Na<sub>0.54</sub>Ge<sub>0.38</sub>Mg<sub>0.08</sub>O<sub>0.65</sub>N<sub>0.31</sub> glass | ML-r2SCAN (remark: a learned potential made the glass) | formation energy per atom (ΔE<sub>f</sub>) -1.7 eV atom⁻¹
BiGaLi<sub>2</sub>Te<sub>4</sub> (space group Pmn2<sub>1</sub>) | ML-r2SCAN and r2SCAN+rVV10 | static dielectric constant κ 13
K<sub>3</sub>N<sub>6</sub>Pa<sub>2</sub>U (space group C2/m) | ML-r2SCAN | effective mass of electrons 7 m₀
Al<sub>12</sub>CdPtTa<sub>10</sub> (space group P-3m1) | ML-r2SCAN, quasi-harmonic to first order | direction-averaged linear expansion coefficient α<sub>L</sub>(300 K) computed with the r2SCAN functional 8 ppm/K
C<sub>3</sub>H<sub>3</sub>O<sub>2</sub>Br<sub>4</sub>I (space group P-1) | ML-r2SCAN+rVV10 | shear modulus μ 5 GPa
amorphous Sb41Fe24Te27S8 | ML-r2SCAN+rVV10 (remark: a learned potential made the glass) | Young's modulus 33 GPa
AsCs<sub>5</sub>Mo<sub>4</sub>O<sub>16</sub> (space group P-1) | ML-r2SCAN (remark: without LO-TO splitting) | highest optical phonon frequency at Γ 965 cm^-1
F<sub>7</sub>GeRh (space group Imma) | ML-r2SCAN | B<sub>0</sub> 30 GPa
CCl<sub>2</sub>Tb<sub>2</sub> (0001) surface (space group R-3m) | ML-r2SCAN+rVV10 | surface formation energy 0.1 J/m²
F<sub>6</sub>Ga<sub>2</sub>V (space group Immm) | ML-r2SCAN+U | valence-band hole effective mass 9 m₀
In(101) in contact with MgCO<sub>3</sub>(10−14) (calcite type) | ML-r2SCAN+rVV10 with HSE06 band edges | electron Schottky barrier 2.3 eV
La<sub>3</sub>SbSe<sub>4</sub>Sr (space group R3), Sb<sub>La</sub> center, growth conditions most conducive to defect formation | ML-r2SCAN with HSE06 band edges (remark: further charges may be stable) | E<sub>form</sub> (E<sub>F</sub> at midgap) 1.5 eV